| compound | symmetry | system | theory | heat of solution from its element [eV] |
|---|---|---|---|---|
| fcc Au | - | Y as a dilute alloying solute | ML-r²SCAN | -2.7 |
| C | P63/mmc | dilute Sn solute | ML-r²SCAN+rVV10 | 7.3 |
| body-centered tetragonal In | - | B as a dilute alloying solute | ML-r²SCAN | 2.5 |
| Mn | I-43m, cubic | Cu as a dilute alloying solute | ML-r²SCAN | -0.1 |
| Nb | Im-3m, cubic | Mg as a dilute alloying solute | ML-r²SCAN | 0.7 |
| bcc Ni | - | Ru as a dilute alloying solute | ML-r²SCAN | 0.5 |